Provenance: each value below was estimated by a machine-learned model emulating the named method, and none was calculated or measured. Some random noise has been added.

What does surrogate HSE06 give for the binding energy of the added interstitial of interstitial Cl bound to a vacancy decorated with three Te on adjacent substitutional sites in Ge (Fd-3m) (remark: all defects neutral)? 2.7 eV.
System: P at a site normally held by Ge directly beside the C interstitial in SiGe, ordered as zinc blende (the real alloy is random); functional: surrogate HSE06; pair binding energy (energy of the isolated neutral defects minus that of the neutral pair): 1.6 eV.
Estimated neutral-pair binding energy for one Cl atom in place of a host Si atom adjacent to Re occupying one Si site in silicon (surrogate HSE06): about 2.1 eV.
The pair binding energy (neutral charge states, negative if unbound) that surrogate HSE06 assigns to a defect pair in Ge (Fd-3m) with a substitutional C atom next to La substituting for Ge is about 1.71 eV.
Checked the surrogate HSE06 interstitial binding energy (relative to the existing neutral cluster and a distant neutral interstitial, positive if bound) for one Na atom in an interstitial position trapped by a dopant-vacancy complex of composition Ga2V in silicon and got 2.55 eV.
Applied to a complex of F occupying one Si site and an extra Hf atom between lattice sites at nearest-neighbour separation in SiGe (remark: all defects neutral), surrogate HSE06 gives the defect-defect binding energy as 2.8 eV.
We report the surrogate HSE06 pair binding energy for a complex of an interstitial vanadium atom and a single Au interstitial at nearest-neighbour separation in SiGe, ordered as zinc blende (the real alloy is random) (remark: all defects neutral) as 1.0 eV.
Turning to the Br_Si substitutional defect immediately neighbouring a single Ag atom replacing Si in SiGe (F-43m) (remark: all defects neutral), the surrogate HSE06 defect-pair binding energy amounts to 1.5 eV.
The value we adopt for the surrogate HSE06 pair binding energy (energy of the isolated neutral defects minus that of the neutral pair) of a defect pair in SiGe with one N atom in place of a host Ge atom next to substitutional Au on the Si site is about 1.7 eV.
For substitutional Ru on the Ge site with the Re-on-Ge substitution as its nearest neighbour in SiGe, the neutral-state binding energy expected from surrogate HSE06 is 0.41 eV.
